Crystal; Space group; Case; Method; Remark; Result
trigonal CsGeTiCl6; No. 149; -; ML-r²SCAN+U+rVV10; -; hole effective mass m_h* 14 m_0
triclinic C20H17N3O3(010) surface; No. 1; -; an ML model of the study of adsorption in HSE06 (starting from r²SCAN+rVV10's structures); -; H adsorption energy (HSE06) 0.3 eV
PtTe contact to monolayer ZrNCl; -; -; ML-r²SCAN+rVV10; -; unrelaxed work of separation W_sep 0.2 J m⁻²
monoclinic C4S2F12; No. 14; -; ML-r²SCAN+rVV10; -; CBM effective mass 4 m_0
tetragonal ZrBeN2; No. 122; native N interstitial; ML-HSE06; further charges may be stable; ε(+/0) − E_v 1.2 eV
Fd-3m C(110) on Pnma PbBr2(101); -; -; ML-r²SCAN+rVV10 with HSE06 band edges; -; barrier height for holes going from C to PbBr2 0.3 eV
Ag; Fm-3m; dilute Sb solute; ML-r2SCAN; -; heat of solution with respect to the pure elemental solute 0.2 eV
monoclinic Ni4O9As2; No. 14; -; ML-r2SCAN; -; hole effective mass m_h* 12 m_0
Sn(100) contact to monolayer BiOCl; -; -; ML-r²SCAN+rVV10 with HSE06 band edges; this method failed a lab check; φ_Bn -0.2 eV
Ag2InGaO4; P-3m1; O vacancy; ML-DD-RSH-CAM; further charges may be stable; ε(+/0) − E_v 1.7 eV
amorphous SiO2/HfO2 with an oxide layer of 50% La and 50% P; -; -; ML-r2SCAN; "a learned potential made the glass; this method failed a lab check; the HfO2 is largely crystalline"; ΔV_th -0.49 V
non-crystalline Si-Mg-O (cation ratio Si:Mg = 97:3); -; -; an ML model of a learned potential; -; density (d) 2.2 g/cm³
rhombohedral Ga3O7As; No. 160; migration of the Ga vacancy, ion charge: 3, path: the easiest; ML-HSE06 on a learned potential's paths; -; migration energy 1.0 eV
monolayer MoSSe (S side down) on Tl(0001); -; -; ML-r²SCAN+rVV10 with HSE06 band edges; this method failed a lab check; φ_Bn 0.2 eV
Fd-3m HfW2(110) on P63/mmc Na3P(0001); -; -; ML-r²SCAN+rVV10 with HSE06 band edges; this method failed a lab check; φ_Bn -0.3 eV
orthorhombic Cu4SeCl3; No. 31; -; ML-r2SCAN; -; estimated electronic band gap 0.0 eV
CoSi2(111) contact to monolayer MoSSe (Se side down); -; -; ML-r²SCAN+rVV10; -; unrelaxed work of separation W_sep 0.4 J m⁻²
cubic Mg13Pd3(111) surface; No. 229; -; ML-r²SCAN+rVV10; -; WF 3.7 eV
AlxGa1−xAs (x = 0.25)/GaAs0.3125P0.4375Sb0.25 heterojunction, pseudomorphic on In0.125Al0.875As(001); -; -; ML-HSE06 + spin-orbit coupling; this method failed a lab check; barrier height for holes going from Al0.25Ga0.75As to GaAs0.3125P0.4375Sb0.25 -0.3 eV
AgAu3HfTe4; P-43m; -; ML-r2SCAN; -; heat of formation -0.3 eV atom⁻¹
Nb3Mn8Al; R3m; (0001) surface; ML-r2SCAN; -; E_ad of C using r²SCAN 1.3 eV
HfZr2Au2; C2/m; -; ML-r2SCAN; -; heat of formation -0.5 eV atom⁻¹
Si1−xGex (x = 0.25)/Si0.625Ge0.34375Sn0.03125 heterojunction, pseudomorphic on Ge(110); -; -; ML-HSE06 + spin-orbit coupling; this method failed a lab check; barrier height for electrons going from Si0.75Ge0.25 to Si0.625Ge0.34375Sn0.03125 0.1 eV
non-crystalline SiYON (34.2 at.% Si, 1.1 at.% Y, 54.4 at.% O and 10.4 at.% N); -; -; ML-r2SCAN; a learned potential made the glass; formation energy -2.6 eV atom⁻¹
orthorhombic IrNi14Mn; No. 38; Mn/Ni site exchange, charge: 0; ML-r2SCAN; -; E_f (close antisite pair) -0.1 eV
Ga5Ge2Pt3F28; I-4; interstitial Pt; ML-r²SCAN with HSE06 band edges; further charges may be stable; ε(0/-) − E_v 2.1 eV
Ca8TaO3(SeO4)7F; Cm; -; ML-r²SCAN0; -; estimated electronic band gap 7.0 eV
tetragonal CuCa2Ge2O7; No. 113; -; ML-r2SCAN; -; heat of formation -2.2 eV atom⁻¹
a-Fe-B-Co-Zr (30 at.% B, 11 at.% Co and 7 at.% Zr, balance Fe); -; -; ML-r2SCAN; "a learned potential made the glass; the modulus is about 15% above a fully relaxed glass's"; Young's modulus E 189 GPa
cubic W2TiS8(100) surface; No. 198; -; ML-r2SCAN; -; IP 6.1 eV
ZrFeNi; Imma; (141) surface; ML-RPBE; -; DFT-RPBE adsorption energy E_ads of O -2.4 eV
monoclinic lithium propionate(010) surface; No. 14; from the bulk band edges; ML-r2SCAN; -; IP 6.4 eV